Surrogate-model predictions

ML-predicted hybrid DFT (HSE06) predicts that a Ca(Hf)-Si(O) pair in m-HfO2 (remark: shallow levels aren't counted) has a (-2/0) thermodynamic transition level above the valence band edge of 3.53 eV.